Li4IH2F in Pmn21 / ML-r2SCAN+rVV10 shifted to the HSE06 gap / predicted absorption onset energy minus bandgap 0.273 eV
Ag$_4$SiP$_{10}$ in R3m, #160 / ML-r2SCAN shifted to the HSE06 gap / predicted absorption onset energy minus bandgap 0.890 eV
Rb$_3$Sc$_{15}$Te$_8$Se$_{16}$ in P$\bar{3}$, #147 / ML-r2SCAN+rVV10 shifted to the HSE06 gap / predicted absorption onset energy minus bandgap 0.533 eV
InSc(AsO$_4$)F in Pna2$_1$, #33 / ML-r2SCAN shifted to the HSE06 gap / predicted absorption onset energy minus bandgap 0.197 eV
Rb(H$_2$)(SH) in Pmc2$_1$, #26 / ML-r2SCAN+rVV10 shifted to the HSE06 gap / predicted absorption onset energy minus bandgap 0.135 eV
BiAg$_5$F$_8$ in I$\bar{4}$m2, #119 / ML-r2SCAN shifted to the HSE06 gap / predicted absorption onset energy minus bandgap 0.306 eV
Rb$_{16}$H$_{14}$IN$_3$O$_2$ in P1, #1 / ML-r2SCAN+rVV10 shifted to the HSE06 gap / predicted absorption onset energy minus bandgap 0.205 eV
C$_6$O$_5$Cl$_3$Sn in P$\bar{1}$, #2 / ML-r2SCAN+rVV10 shifted to the HSE06 gap / predicted absorption onset energy minus bandgap 0.079 eV
ZnCrO(AsO$_4$) in Pnma, #62 / ML-r2SCAN shifted to the HSE06 gap / predicted absorption onset energy minus bandgap 0.394 eV
BaMn2O(PO4)2 in Pnma / ML-r2SCAN+U shifted to the HSE06 gap / predicted absorption onset energy minus bandgap 0.195 eV
C10H10I2CdN2 in Pnnm / ML-r2SCAN+rVV10 shifted to the HSE06 gap / predicted absorption onset energy minus bandgap 0.171 eV
Fr$_2$TlScF$_6$ in Immm, #71 / ML-r2SCAN+U shifted to the HSE06 gap / predicted absorption onset energy minus bandgap 0.156 eV
V$_3$Zn$_4$Cu$_6$Ag$_3$Te$_2$Se$_{14}$ in P1, #1 / ML-r2SCAN shifted to the HSE06 gap / predicted absorption onset energy minus bandgap 0.149 eV
KPaO3 in Pm-3m / ML-r2SCAN shifted to the HSE06 gap / predicted absorption onset energy minus bandgap 0.888 eV
RbCa$_2$ClO$_6$ in Pnnm, #58 / ML-r2SCAN shifted to the HSE06 gap / predicted absorption onset energy minus bandgap 0.875 eV
NbSiO$_5$ in P1, #1 / ML-r2SCAN shifted to the HSE06 gap / predicted absorption onset energy minus bandgap 0.153 eV
C$_4$H$_8$CaF$_4$TiN$_2$O$_4$ in P3$_2$21, #154 / ML-r2SCAN+rVV10 shifted to the HSE06 gap / predicted absorption onset energy minus bandgap 0.035 eV
C$_9$H$_{16}$ThNS in Cc, #9 / ML-r2SCAN+rVV10 shifted to the HSE06 gap / predicted absorption onset energy minus bandgap 0.057 eV
Gd$_3$Ga$_5$TiO$_{14}$ in P2/c, #13 / ML-r2SCAN shifted to the HSE06 gap / predicted absorption onset energy minus bandgap 0.078 eV
B12H16I2N4O5 in P-1 / ML-r2SCAN+rVV10 shifted to the HSE06 gap / predicted absorption onset energy minus bandgap 0.175 eV
Li$_2$SiTe$_3$ in Cmc2$_1$, #36 / ML-r2SCAN+rVV10 shifted to the HSE06 gap / predicted absorption onset energy minus bandgap 0.360 eV
Ta16H8F8I4Se2 in P-1 / ML-r2SCAN+rVV10 shifted to the HSE06 gap / predicted absorption onset energy minus bandgap 0.219 eV
Ba$_7$MgNb$_{16}$O$_{48}$ in P1, #1 / ML-r2SCAN shifted to the HSE06 gap / predicted absorption onset energy minus bandgap 0.165 eV
Zn$_2$SeTeO$_6$ in C2/c, #15 / ML-r2SCAN shifted to the HSE06 gap / predicted absorption onset energy minus bandgap 0.113 eV